Predictions of a model fitted to DFT for materials that may not exist.

When the BiScO3/LaGaxSc1−xO3 (x = 0.75) interface, strained to LaScO3 (001) is calculated with an ML model of a dielectric-dependent hybrid + SOC (remark: this method failed a lab check), the conduction band offset Ec(LaGa0.75Sc0.25O3) − Ec(BiScO3) is 1.86 eV. When SrHf0.5Sn0.5O3/SrSnO3 on LaInO3(001) is calculated with an ML model of a dielectric-dependent hybrid + SOC (remark: this method failed a lab check), the conduction band offset Ec(SrSnO3) − Ec(SrHf0.5Sn0.5O3) is -2.63 eV. When La0.5Bi0.5Sc0.25Lu0.75O3/KNbO3 on PbSnO3(001) is calculated with an ML model of a dielectric-dependent hybrid + SOC (remark: this method failed a lab check), the conduction band offset Ec(KNbO3) − Ec(La0.5Bi0.5Sc0.25Lu0.75O3) is -1.82 eV. When the CaxPb1−xSnO3 (x = 0.5)/Ba0.5Sr0.5Sn0.75Ge0.25O3 interface, strained to SrTiO3 (001) is calculated with an ML model of a dielectric-dependent hybrid + SOC (remark: this method failed a lab check), the conduction band offset Ec(Ba0.5Sr0.5Sn0.75Ge0.25O3) − Ec(Ca0.5Pb0.5SnO3) is -1.33 eV. When the LaInO3/Ba0.5Ca0.5Zr0.25Hf0.75O3 interface, strained to SrTiO3 (001) is calculated with an ML model of a dielectric-dependent hybrid + SOC (remark: this method failed a lab check), the conduction band offset Ec(Ba0.5Ca0.5Zr0.25Hf0.75O3) − Ec(LaInO3) is 0.15 eV. We ran an ML model of a dielectric-dependent hybrid + SOC on the AgTaO3/SrxPb1−xTiO3 (x = 0.5) interface, strained to BiScO3 (001) (remark: this method failed a lab check) and found that its conduction band offset Ec(Sr0.5Pb0.5TiO3) − Ec(AgTaO3) is -0.27 eV. When the Y0.5Bi0.5Al0.5Lu0.5O3/Sr0.5Pb0.5Hf0.5Ti0.5O3 interface, strained to SrSn0.25Ti0.75O3 (001) is calculated with an ML model of a dielectric-dependent hybrid + SOC (remark: this method failed a lab check), the conduction band offset Ec(Sr0.5Pb0.5Hf0.5Ti0.5O3) − Ec(Y0.5Bi0.5Al0.5Lu0.5O3) is -0.78 eV. We ran an ML model of a dielectric-dependent hybrid + SOC on the β-Al0.25In0.25Ga1.5O3/β-Al1.25In0.5Ga0.25O3 interface, strained to β-Al0.25Ga1.75O3 (010) (remark: this method failed a lab check) and found that its conduction band offset Ec(β-Al1.25In0.5Ga0.25O3) − Ec(β-Al0.25In0.25Ga1.5O3) is 0.39 eV. We ran an ML model of a dielectric-dependent hybrid + SOC on the CaSnO3/Sr0.5Pb0.5Zr0.5Ge0.5O3 interface, strained to KTaO3 (001) (remark: this method failed a lab check) and found that its conduction band offset Ec(Sr0.5Pb0.5Zr0.5Ge0.5O3) − Ec(CaSnO3) is 1.01 eV. We ran an ML model of a dielectric-dependent hybrid + SOC on K0.5Ag0.5NbO3/Ca0.5Pb0.5SnO3 on Ba0.5Pb0.5Hf0.5Ti0.5O3(001) (remark: this method failed a lab check) and found that its conduction band offset Ec(Ca0.5Pb0.5SnO3) − Ec(K0.5Ag0.5NbO3) is 0.87 eV. When the PbHfxSn1−xO3 (x = 0.25)/KTaxNb1−xO3 (x = 0.5) interface, strained to BaSn0.5Ge0.5O3 (001) is calculated with an ML model of a dielectric-dependent hybrid + SOC (remark: this method failed a lab check), the conduction band offset Ec(KTa0.5Nb0.5O3) − Ec(PbHf0.25Sn0.75O3) is -0.78 eV. We ran an ML model of a dielectric-dependent hybrid + SOC on the SrZrxTi1−xO3 (x = 0.5)/BaZrxTi1−xO3 (x = 0.5) interface, strained to BaSn0.5Ti0.5O3 (001) (remark: this method failed a lab check) and found that its conduction band offset Ec(BaZr0.5Ti0.5O3) − Ec(SrZr0.5Ti0.5O3) is -0.36 eV. When the β-Al0.5In0.25Ga1.25O3/β-(AlxGa1−x)2O3 (x = 0.25) interface, strained to β-Al1.5Ga0.5O3 (010) is calculated with an ML model of a dielectric-dependent hybrid + SOC (remark: this method failed a lab check), the conduction band offset Ec(β-Al0.5Ga1.5O3) − Ec(β-Al0.5In0.25Ga1.25O3) is 0.35 eV. When the β-(InxGa1−x)2O3 (x = 0.25)/β-Al0.5In0.25Ga1.25O3 interface, strained to β-Al0.25Ga1.75O3 (010) is calculated with an ML model of a dielectric-dependent hybrid + SOC (remark: this method failed a lab check), the conduction band offset Ec(β-Al0.5In0.25Ga1.25O3) − Ec(β-In0.5Ga1.5O3) is 0.74 eV. When PbTiO3/Ba0.5Ca0.5Hf0.5Ti0.5O3 on Ba0.5Ca0.5Hf0.5Ti0.5O3(001) is calculated with an ML model of a dielectric-dependent hybrid + SOC (remark: this method failed a lab check), the conduction band offset Ec(Ba0.5Ca0.5Hf0.5Ti0.5O3) − Ec(PbTiO3) is 0.80 eV. When the β-(AlxGa1−x)2O3 (x = 0.25)/β-(AlxGa1−x)2O3 (x = 0.625) interface, strained to β-In0.25Ga1.75O3 (001) is calculated with an ML model of a dielectric-dependent hybrid + SOC (remark: this method failed a lab check), the conduction band offset Ec(β-Al1.25Ga0.75O3) − Ec(β-Al0.5Ga1.5O3) is 0.68 eV. We ran an ML model of a dielectric-dependent hybrid + SOC on the BaxPb1−xZrO3 (x = 0.5)/BiLuO3 interface, strained to K0.5Ag0.5TaO3 (001) (remark: this method failed a lab check) and found that its conduction band offset Ec(BiLuO3) − Ec(Ba0.5Pb0.5ZrO3) is 0.04 eV. We ran an ML model of a dielectric-dependent hybrid + SOC on β-Al1.5Ga0.5O3/β-Ga2O3 on β-Ga2O3(001) (remark: this method failed a lab check) and found that its conduction band offset Ec(β-Ga2O3) − Ec(β-Al1.5Ga0.5O3) is -1.27 eV. When AgNbO3/Ba0.5Ca0.5TiO3 on BaZr0.5Ti0.5O3(001) is calculated with an ML model of a dielectric-dependent hybrid + SOC (remark: this method failed a lab check), the conduction band offset Ec(Ba0.5Ca0.5TiO3) − Ec(AgNbO3) is 0.48 eV. When the NaNbO3/LaAlO3 interface, strained to SrTiO3 (001) is calculated with an ML model of a dielectric-dependent hybrid + SOC (remark: this method failed a lab check), the conduction band offset Ec(LaAlO3) − Ec(NaNbO3) is 2.07 eV. When Sr0.5Ca0.5HfO3/BaTiO3 on Sr0.5Ca0.5HfO3(001) is calculated with an ML model of a dielectric-dependent hybrid + SOC (remark: this method failed a lab check), the conduction band offset Ec(BaTiO3) − Ec(Sr0.5Ca0.5HfO3) is -2.51 eV. We ran an ML model of a dielectric-dependent hybrid + SOC on the BaxPb1−xHfO3 (x = 0.5)/KNbO3 interface, strained to K0.5Ag0.5TaO3 (001) (remark: this method failed a lab check) and found that its conduction band offset Ec(KNbO3) − Ec(Ba0.5Pb0.5HfO3) is -1.57 eV. When β-Al0.5Ga1.5O3/β-Al1.25In0.5Ga0.25O3 on β-Al0.5Ga1.5O3(−201) is calculated with an ML model of a dielectric-dependent hybrid + SOC (remark: this method failed a lab check), the conduction band offset Ec(β-Al1.25In0.5Ga0.25O3) − Ec(β-Al0.5Ga1.5O3) is 0.21 eV. We ran an ML model of a dielectric-dependent hybrid + SOC on the BaxCa1−xHfO3 (x = 0.5)/AgNbO3 interface, strained to SrTiO3 (001) (remark: this method failed a lab check) and found that its conduction band offset Ec(AgNbO3) − Ec(Ba0.5Ca0.5HfO3) is -2.64 eV.